Machine-learning estimates, not calculations

We ran ML-HSE06 on Sc on Ga's site next to Se on As's site in zinc-blende GaAs and found that its binding energy (Fermi level at mid-gap) is 0.18 eV.

When K at an interstitial site and Ga at a site normally held by Si on neighbouring sites in 4H-SiC (space group P63mc) is calculated with ML-predicted HSE06, the binding energy (positive if they attract) (Fermi level at the conduction band's bottom) is 0.68 eV.